Pt3Sr deposited on a-HfSiO4 | ML-r2SCAN (remark: a learned potential made the glass; this method failed a lab check) | effective work function (EWF) 3.96 eV
Ca2Ge [Pnma], Ge and Ca on each other's sites, charge: 0 | ML-r2SCAN | energy cost of swapping two nearby atoms 4.61 eV
monoclinic SbPO2Cl6 [P21/c] | ML-r2SCAN+rVV10 | average electron effective mass 2.02 m₀
cubic SrF2(110)/tetragonal ScVO4(110) heterojunction | ML-r2SCAN+rVV10 with HSE06 band edges | valence band discontinuity ΔEv (positive if higher in SrF2) -1.75 eV
rhombohedral KNa3TlIn3O8 [R-3m] | ML-HSE06 | predicted VBM–CBM gap 2.87 eV
ZrC(100) contact to single-layer ZrNCl | ML-r2SCAN+rVV10 with HSE06 band edges (remark: this method failed a lab check) | barrier height ΦBn 0.05 eV
trigonal ScTa6Mn4Al17Cu3 [P3m1] | ML-r2SCAN | elastic shear modulus 97 GPa
orthorhombic Rb2BaSb9F31 [Ima2] | ML-r2SCAN+rVV10 | average electron effective mass 2.54 m₀
monoclinic Na3Cs3FeO8 [C2/m] | ML-r2SCAN | hole effective mass 9.0 m₀
PbSc2S4 [Pnma], Yb on Pb's site | ML-r2SCAN with HSE06 band edges (remark: further charges may be stable) | acceptor ionization energy (0/-1) 2.13 eV
orthorhombic Ga2(Se2O5)(SeO3)2 [Aea2] | ML-r2SCAN (remark: without LO-TO splitting) | maximum zone-center phonon frequency (no LO-TO splitting) 910 cm-1
SrCr2As2 [I4/mmm] | ML-r2SCAN | bulk modulus 58 GPa
non-crystalline (Al2O3)0.333(HfO2)0.293(SiO2)0.28(ZrO2)0.093 | ML-r2SCAN+rVV10 (remark: a learned potential made the glass) | per-atom formation energy -3.30 eV/atom
rhombohedral CaYHf2N4 [R-3m], neutral missing nitrogen atom, N-rich | ML-r2SCAN | defect formation enthalpy ΔHf 4.47 eV
sperrylite (platinum diarsenide), germanium-on-arsenic substitution, at the allowed chemical potentials that minimize its formation energy | ML-r2SCAN with HSE06 band edges (remark: further charges may be stable) | defect formation energy with EF halfway between the VBM and CBM 0.17 eV
LaInO3(001)/Au(001) interface | ML-r2SCAN+rVV10 (remark: this method failed a lab check) | interfacial cleavage energy 1.08 J/m2
non-crystalline Si65B24P11 (density 2.475 g/cm³) | ML-r2SCAN+rVV10 (remark: a learned potential made the glass) | E-modulus 136 GPa
a-Fe75As21B4 | ML-r2SCAN+rVV10 (remark: a learned potential made the glass) | per-atom formation energy -0.02 eV/atom
cubic Hg7SrGa16O32 [P-43m], carriers: electrons | ML-HSE06 with spin-orbit coupling where it matters, over all directions | average electron effective mass 0.227 m₀
tetragonal ScInAl2 [P4/mmm] | ML-r2SCAN | predicted VBM–CBM gap 0.00 eV
cubic Sn7Ga [Im-3m], neutral missing tin atom, Sn-rich | ML-r2SCAN | defect formation enthalpy ΔHf 0.68 eV
non-crystalline Ni37B42N21 | ML-r2SCAN (remark: a learned potential made the glass) | mass density 5.66 g/cm^3
orthorhombic Mg3Al4Ga2Sn3As12 [Pmn21], (110) facet | ML-r2SCAN | surface energy 0.67 J/m2
rhombohedral MgGa4As4S [R3m], tellurium-on-arsenic substitution, at the allowed chemical potentials that minimize its formation energy | ML-r2SCAN with HSE06 band edges (remark: further charges may be stable) | defect formation energy with EF halfway between the VBM and CBM 0.38 eV
TaN-ended Ta2N(11−21)/Ni(111) interface | ML-r2SCAN+rVV10 (remark: this method failed a lab check) | interfacial cleavage energy 4.44 J/m2
non-crystalline (SiO2)0.743(B2O3)0.093(HfO2)0.164 | ML-r2SCAN (remark: a learned potential made the glass) | static dielectric constant 4.92
rhombohedral Er7IrI12 [R-3], (10-14) facet, from the bulk band edges | ML-HSE06 (remark: 4f levels left out) | ionization potential (IP) 4.12 eV
monoclinic KCrZrS4 [Pm], (100) facet | ML-r2SCAN | surface energy 0.29 J/m2
monoclinic thallium gallium selenide [C2/m] | ML-r2SCAN and r2SCAN+rVV10 | static εr 25.3
Pt5Au [Pmmn], (111) surface | ML-r2SCAN | E_vac − EF 5.55 eV
tetragonal Ba5Nb2AgPdPt3 [I-4m2] | ML-r2SCAN | bulk modulus 41.9 GPa
tetragonal VRu2WI2O8 [P42/ncm] | ML-r2SCAN+rVV10 | formation enthalpy -1.55 eV/atom